# ML estimates for known or invented materials (not first-principles results)

palladium gold uranium oxide PdAuUO6 [#15] / ML-HSE06 / estimated band-gap energy 1.49 eV
K2Rb4Po3F12 [#2] / ML-DD-r²SCANH / estimated band-gap energy 3.69 eV
KRb3Pa4Te8S4 [P-1] / ML-HSE06 / estimated band-gap energy 1.31 eV
Cu3Mg3Ti5P8S4 [C2] / ML-HSE06 / estimated band-gap energy 0.00 eV
cesium scandium sulfide Cs3ScS3 [#64] / ML-HSE06 / estimated band-gap energy 3.74 eV
Rb2Pb(OH)6 [#148] / ML-HSE06 / estimated band-gap energy 3.85 eV
yttrium mercury selenide Y2HgSe4 [#19] / ML-GW (G₀W₀@r²SCAN) / estimated band-gap energy 2.27 eV
Ca2Ge3O8 [#12] / ML-HSE06 / estimated band-gap energy 5.03 eV
K4Na8La18Os3I42 [#11] / ML-HSE06 / estimated band-gap energy 0.73 eV
lutetium ruthenium fluoride LuRuF6 [#148] / ML-HSE06 / estimated band-gap energy 2.65 eV
ordered Cu2NiTe1.5S1.5 [#11] / ML-HSE06 / estimated band-gap energy 0.00 eV
scandium gallium nitride Sc2GaN3 [#186] / ML-HSE06 / estimated band-gap energy 2.19 eV